Estimates for ideal, clean interfaces

| Formula | Theory | Remark | Work of separation per unit area [J/m^2] |
|---|---|---|---|
| AlB2-type YbSi2(11-20) covered by cubic Pd3Sn(100) | surrogate r2SCAN+rVV10 | - | 3.35 |
| C49 ZrSi2(021) covered by fcc Cu(110) | surrogate r2SCAN+rVV10 | - | 2.95 |
| orthorhombic TiSi(110) covered by hexagonal MoC(10-10) | surrogate r2SCAN+rVV10 | - | 3.59 |
| P42/mnm MnO2(101) on I-42d CuGaSe2(101) | surrogate r2SCAN+rVV10 | - | 0.85 |
| SiO2(100) (I-42d) covered by tetragonal Sr4P2O(001) | surrogate r2SCAN+rVV10 | - | 1.98 |
| hexagonal Pt2Ge(10-11) covered by cubic RhSi(100) | surrogate r2SCAN+rVV10 | - | 3.03 |
| rhombohedral LaAlO3(10-11) covered by hexagonal Ta5N6(0001) | surrogate r2SCAN+rVV10 | this method failed a lab check: work of separation | 2.79 |
| cubic AgCl(100) covered by rhombohedral CuGaO2(01-12) | surrogate r2SCAN+rVV10 | - | 0.73 |
| D03 LaMg3(100) covered by orthorhombic Cu3Sn(001) | surrogate r2SCAN+rVV10 | - | 2.05 |
| tetragonal ZnSnP2(100) covered by cubic Fe3O4(100) | surrogate r2SCAN+rVV10 | this method failed a lab check: work of separation | 0.83 |
| tetragonal Zr2Ni(110) covered by hexagonal Nb5N6(0001) | surrogate r2SCAN+rVV10 | - | 5 |
| orthorhombic Rb2P3(111) covered by trigonal CaMg2As2(10-11) | surrogate r2SCAN+rVV10 | - | 0.49 |